Output of a DFT surrogate for possibly hypothetical materials.

Calculations on Si33Te21Se46 glass (at.%) with ML-r2SCAN with HSE06's shift (remark: a learned potential made the glass; this method failed a lab check) yield an estimated optical band gap (Tauc) of 1.9 eV.